# Surrogate-model predictions for possibly hypothetical materials

Within ML-r²SCAN with HSE06's shift, P<sub>0.74</sub>Si<sub>0.14</sub>Ca<sub>0.12</sub>O<sub>2.25</sub> glass (remark: a learned potential made the glass; this method failed a lab check) is found to have an index of refraction (n) for 633 nm light of 1.537.
Within ML-r²SCAN with HSE06's shift, In<sub>0.64</sub>La<sub>0.36</sub>O<sub>1.5</sub> glass (remark: a learned potential made the glass; this method failed a lab check) is found to have an index of refraction (n) for 633 nm light of 2.094.
Hf<sub>0.69</sub>Si<sub>0.24</sub>Al<sub>0.07</sub>O<sub>1.97</sub> glass was studied in ML-r²SCAN with HSE06's shift (remark: a learned potential made the glass; this method failed a lab check), where its index of refraction (n) for 633 nm light equals 1.922.
amorphous Hf70Bi17Ge13 oxynitride with 50% N was studied in ML-r²SCAN with HSE06's shift (remark: a learned potential made the glass; this method failed a lab check), where its index of refraction (n) for 633 nm light equals 2.477.
Within ML-r²SCAN with HSE06's shift, amorphous Al62Ca26Si12 oxide (remark: a learned potential made the glass; this method failed a lab check) is found to have an index of refraction (n) for 633 nm light of 1.652.
Within ML-r²SCAN with HSE06's shift, amorphous Hf42Si34Zr24 oxide (remark: a learned potential made the glass; this method failed a lab check) is found to have an index of refraction (n) for 633 nm light of 1.904.
Within ML-r²SCAN with HSE06's shift, Sn<sub>0.63</sub>Zn<sub>0.28</sub>Ge<sub>0.09</sub>O<sub>1.72</sub> glass (remark: a learned potential made the glass; this method failed a lab check) is found to have an index of refraction (n) for 633 nm light of 2.047.
Within ML-r²SCAN with HSE06's shift, Ta<sub>0.67</sub>Nb<sub>0.18</sub>Zr<sub>0.15</sub>O<sub>2.42</sub> glass (remark: a learned potential made the glass; this method failed a lab check) is found to have an index of refraction (n) for 633 nm light of 2.129.